Every entry in this file is a machine-learned estimate of what the listed functional would return, not a calculated or measured result. Some random noise has been added.

The ML-estimated HSE06 functional places the complex binding energy (sum of the two neutral formation energies minus that of the neutral pair) for the 1NN complex of the Co-on-Ga substitution with Nb substituting for Zn in crystalline InGaZnO4, with Ga and Zn ordered in rows at 1.2 eV.
Going by ML-estimated r2SCAN+rVV10, the relaxed work of separation (cost per unit area of detaching the film, with the impurity on the more favourable face) for W(110) bonded to rock salt-type ZrC(001) with 13.6 atoms/nm² of Zr in between (remark: this method has passed no lab check, and failed one on pairs that react) should be 2.75 J/m2.
When a film of Pb(111) on Pb-ended PbTiO3(100) (tetragonal perovskite structure) with H at a dose of 8.6e14 cm^-2 at the interface (remark: not checked against measurements) is treated with ML-estimated r2SCAN, the film-substrate work of separation (including relaxation, with the impurity remaining on the surface where it is more stable) is about 0.0 J/m².
Using ML-estimated HSE06, we find that the association energy (energy released on pairing, with all species neutral) for one S atom in place of a host O atom with the V_La defect as its nearest neighbour in LaAlO3 (R-3c) is 1.3 eV.
Here the work of adhesion (energy per area to part the interface into relaxed surfaces, leaving the impurity where the energy is lower) for the Ru(0001)/quartz-type GeO2(0001) interface with S at 0.85 monolayer coverage (remark: this method failed a lab check: a work of adhesion's change between two substrates) is given by ML-estimated r2SCAN+rVV10 as 1.7 J/m2.
